Machine-learning estimates, not calculations

## AuSn4(001) on a PaIr3(111) substrate
surrogate r2SCAN+rVV10 results
work of separation: 2.9 J/m²

## Hf2Ge(211) on a nickel carbide (01-12) substrate
surrogate r2SCAN+rVV10 results
work of separation: 4.2 J/m²